ML estimates for materials that may not exist (not first-principles results).

[ML-r²SCAN with HSE06 band edges] tetragonal Cu2ZnSnSe4 (CZTSe) [I-4], Rh at the Cu position (remark: further charges may be stable): E(+/0) - E_VBM = 0.49 eV
[ML-HSE] La2SnS5 [Pbam], In on S's site (remark: further charges may be stable): E(+/0) - E_VBM = 0.54 eV
[ML-HSE] tetragonal KTc2AgO8 [I4_1/a], Cl at the O position (remark: further charges may be stable): E(+/0) - E_VBM = 1.65 eV
[ML-r²SCAN with HSE06 band edges] triclinic Li4AgNO2 [P1], interstitial O (remark: further charges may be stable): E(+/0) - E_VBM = 0.33 eV
[ML-HSE] orthorhombic SrCaSn [Pnma], Pm at the Sr position (remark: further charges may be stable; 4f levels left out): E(+/0) - E_VBM = 0.68 eV
[ML-HSE] monoclinic WS3 (tungsten trisulphide) [P2_1/c], H interstitial (remark: further charges may be stable): E(+/0) - E_VBM = 0.65 eV
[ML-HSE] cubic IrPS [P2_13], Ir vacancy (remark: further charges may be stable): E(+/0) - E_VBM = 0.83 eV
[ML-HSE] tetragonal Ba3SrCl4F4 [P4mm], Zr at the Ba position (remark: further charges may be stable): E(+/0) - E_VBM = 5.53 eV
[ML-r²SCAN with HSE06 band edges] monoclinic MgHg2S3 [Cc], S vacancy (remark: further charges may be stable): E(+/0) - E_VBM = 1.28 eV
[ML-r²SCAN with HSE06 band edges] cuspidine-type Gd4Al2O9, Si at the Al position (remark: further charges may be stable): E(+/0) - E_VBM = 5.33 eV
[ML-r²SCAN with HSE06 band edges] Ba2LaAg5S6 [C2/m], Zr on La's site (remark: further charges may be stable): E(+/0) - E_VBM = 1.72 eV
[ML-HSE] Li2GeO3 [Cmc21], Sb on Ge's site (remark: further charges may be stable): E(+/0) - E_VBM = 3.38 eV
[ML-HSE] orthorhombic MgSiN2 (magnesium silicon nitride) [Pna2_1], N-on-Si antisite (remark: further charges may be stable): E(+/0) - E_VBM = 1.93 eV
[ML-r²SCAN with HSE06 band edges] monoclinic Al2(SeO3)2(SeO4) [P2_1/c], N at the O position (remark: further charges may be stable): E(+/0) - E_VBM = 1.38 eV
[ML-HSE] monoclinic V2O5 (vanadium(V) oxide) [C2/m], Mo at the vanadium position (remark: further charges may be stable): E(+/0) - E_VBM = 2.51 eV
[ML-r²SCAN+rVV10 with HSE06 band edges] Cd3ZnSe4 [P-43m], Dy on Cd's site (remark: further charges may be stable; 4f levels left out): E(+/0) - E_VBM = 1.69 eV